# Learned estimates of DFT results for known or invented materials

Calculations on Mg6Co5Ni7Sb6Pt2 (Im-3, cubic) with ML-r²SCAN yield a plasma frequency of 2.44 eV. With ML-r²SCAN, we obtain for amorphous Co69B20Zr11 (remark: a learned potential made the glass) a formation energy of -0.07 eV/atom. With ML-r2SCAN+rVV10 with HSE06 band edges, we obtain for monolayer Sb2Te3 on Cu3Au(111) (remark: this method failed a lab check) an electron barrier of -0.26 eV. With ML-r²SCAN, we obtain for KNaTl2Cd2F12 (P-1) (at 300 K) an isotopically pure lattice thermal conductivity of 1.01 W/(m K). With ML-r²SCAN, we obtain for La7Al8ThO24 (R32) (at 300 K) an isotopically pure lattice thermal conductivity of 6.3 W/(m K). With ML-r2SCAN+rVV10, we obtain for Ba2CaTe3 (P-3m1, trigonal) (remark: without LO-TO splitting) a highest zone-center phonon frequency of 181 cm-1. Calculations on a neutral missing O atom (v_O) in K3PO4 (Pnma, orthorhombic) (O-rich) with ML-r²SCAN yield a formation energy of 5.12 eV. With ML-r2SCAN+rVV10 with HSE06 band edges, we obtain for SiO2(110) [I-42d] on a CeO2(111) [Fm-3m] substrate a valence offset (film less substrate) of -1.01 eV. With ML-r²SCAN, we obtain for CdYGe4N7 (P63mc, hexagonal) a static dielectric constant of 13.0. Calculations on BaIn2Ge4S6 (Pbca, orthorhombic) (at 300 K) with ML-r²SCAN yield an isotopically pure lattice thermal conductivity of 0.93 W/(m K). With ML-r²SCAN, we obtain for amorphous SiO2/HfO2 with an oxide layer of 75% Ho and 25% Ga (remark: a learned potential made the glass; this method failed a lab check; the HfO2 is largely crystalline) a threshold shift of -0.265 V. With ML-HSE06+SOC, we obtain for the interface of Al0.25In0.75P with Ga0.625Al0.375As, coherently strained to (001)-oriented In0.5Al0.5As (remark: this method failed a lab check) a hole barrier from the first layer into the second of -0.47 eV. Calculations on 4H SiC(0001)A on a Sm2O2Se(01-11) [P-3m1] substrate with ML-r2SCAN+rVV10 with HSE06 band edges (remark: 4f levels left out) yield a valence offset (film less substrate) of 0.32 eV. With ML-r²SCAN, we obtain for Mg3Au2In (P4/mmm, tetragonal) a bulk modulus of 68 GPa. With ML-r2SCAN+rVV10, we obtain for CuSn2Sb3 (Cc) an estimated band gap of 0.00 eV. With ML-HSE06+SOC, we obtain for the interface of Ge0.09375Si0.90625 with GaAs, coherently strained to (001)-oriented InP (remark: this method failed a lab check) a hole barrier from the first layer into the second of -0.02 eV.